Output of a DFT surrogate for real and hypothetical materials (not calculations).

| Crystal | Space group | Method | Resistivity ρ at 300 K [micro-ohm cm] |
|---|---|---|---|
| Cd1 Cu1 | Pm-3m | ML-DFT-r2SCAN | 4.27 |
| C1 Th3 | R-3c | ML-DFT-r2SCAN | 80 |
| B3 Cu1 Nb5 | Pm | ML-PBEsol + SOC | 39.5 |
| O1 Pd2 Sr6 | P21/c | ML-DFT-r2SCAN | 63 |